Estimates, from a fitted model

Columns: ML-estimated static dielectric constant ε_s; ML-estimated thermal conductivity [W/(cm K)]; ML-estimated modulus of rigidity [GPa]
Ca2CoGe2O7 is 12 0.024 26.2
AgTa0.7Nb0.3O3 is 360 0.019 72
Ca<sub>4</sub>Ni<sub>3</sub>Mo<sub>3</sub>O<sub>16</sub> is 12 0.028 53